Neural-network predictions for real and hypothetical materials.

According to ML-r²SCAN, the HfGe/InAlP2(110) interface has an interface energy per unit area of 0.55 J/m².
According to ML-r²SCAN, the nickel monoboride/Cd2SeTe(110) interface has an interface energy per unit area of 1.03 J/m².
At the ML-r²SCAN level, ScNi2Ga on Ge(111) shows an interface energy per unit area of -0.05 J/m².
At the ML-r²SCAN level, the europium disilicide/AlGaN2(0001) interface shows an interface energy per unit area of 0.87 J/m².
According to ML-r²SCAN, the niobium diboride/diamond(110) interface has an interface energy per unit area of 4.19 J/m².
According to ML-r²SCAN, the PdBi2/gallium phosphide (001) interface has an interface energy per unit area of 0.83 J/m².
According to ML-r²SCAN, NbPt2 on AlGaN2(0001) has an interface energy per unit area of 1.87 J/m².
At the ML-r²SCAN level, ScZn on ZnO(10-10) shows an interface energy per unit area of -3.25 J/m².
At the ML-r²SCAN level, the ruthenium diboride/AlGaN2(000-1) interface shows an interface energy per unit area of 1.89 J/m².
At the ML-r²SCAN level, the pentamolybdenum trisilicide/zinc sulfide (110) interface shows an interface energy per unit area of 1.69 J/m².
At the ML-r²SCAN level, RhBi on BAs(001) shows an interface energy per unit area of 0.47 J/m².
According to ML-r²SCAN, the nickel disilicide/AlGaN2(10-10) interface has an interface energy per unit area of 1.43 J/m².
According to ML-r²SCAN, the vanadium monoboride/β-Ga2O3(001) interface has an interface energy per unit area of 1.91 J/m².
At the ML-r²SCAN level, the TaNi2Ga/c-BN(001) interface shows an interface energy per unit area of 4.18 J/m².
According to ML-r²SCAN, the titanium monoselenide/c-BN(001) interface has an interface energy per unit area of 3.08 J/m².
At the ML-r²SCAN level, Mo on InP(001) shows an interface energy per unit area of 0.66 J/m².